| Crystal | Symmetry | Method | Size of hydrostatic d [pC/N] |
|---|---|---|---|
| ordered AgGaSe0.5S1.5 | C2 | ML-r²SCAN | 0.35 |
| LiCu3TiSe4 | P-43m | ML-r²SCAN and PBEsol+U | 0.00 |
| Sn2O(CO3) | P212121 | ML-r²SCAN | 0.09 |
| Lu3Sc3TaNbS14 | C2221 | ML-r²SCAN | 0.25 |
| KGeAs | P63mc | ML-r²SCAN+rVV10 and r²SCAN | 2.25 |
| AgGaGeTe4 | I-4 | ML-r²SCAN+rVV10 and r²SCAN | 0.00 |
| CaAl2GeN4 | I-42m | ML-r²SCAN | 0.00 |
| Na2B10H10 | P6422 | ML-r²SCAN | 0.00 |
| NaBaB3O6 | Cc | ML-r²SCAN | 1.56 |
| Ca2GeCN4 | I-4 | ML-r²SCAN | 0.00 |
| Pd2ClF3 | P1 | ML-r²SCAN | 2.66 |
| TiPt2S6 | Fdd2 | ML-r²SCAN | 3.21 |
| Ca3HgTe4 | P-43m | ML-r²SCAN+rVV10 and r²SCAN | 0.12 |
| Ag2CdSiTeS3 | Cm | ML-r²SCAN+rVV10 and r²SCAN | 1.27 |
| MgV3Cu2AgO11 | P1 | ML-r²SCAN and HSE06 | 1.73 |
| trisodium thioantimonite (Na3SbS3) | Pna21 | ML-r²SCAN | 1.16 |
| GdSb7S19 | P-6c2 | ML-r²SCAN and HSE06 | 1.31 |
| KZnVO4 | P21 | ML-r²SCAN | 5.03 |
| ordered Ba1.5Ca0.5MnO4 | P4mm | ML-r²SCAN+U and HSE06 | 3.85 |
| Ga4GeS7 | Pc | ML-r²SCAN | 2.25 |
| Cd3Al2Se6 | R3 | ML-r²SCAN+rVV10 and r²SCAN | 0.93 |
| dithallium tritelluride (Tl2Te3) | Cc | ML-r²SCAN+rVV10 and r²SCAN | 19.59 |
| BaSrCaAsP | Cmc21 | ML-r²SCAN+rVV10 and r²SCAN | 3.89 |
| AgYCr4Se8 | F-43m | ML-r²SCAN and HSE06 | 0.00 |
| BiZnB3O7 | Aem2 | ML-r²SCAN+U and HSE06 | 5.01 |
| SrHgGeS4 | Ama2 | ML-r²SCAN+rVV10 and r²SCAN | 1.24 |
| PbSc2Nb2O9 | Cmc21 | ML-r²SCAN | 15.26 |
| NbPtIn | F-43m | ML-r²SCAN | 0.03 |
| N2RuSiO6 | P1 | ML-r²SCAN+U and HSE06 | 6.08 |
| ZnAu2F8 | I422 | ML-r²SCAN | 0.00 |
| La3Y5O12 | I212121 | ML-r²SCAN and HSE06 | 0.09 |
| AgAu3SeF10 | R3m | ML-r²SCAN | 6.42 |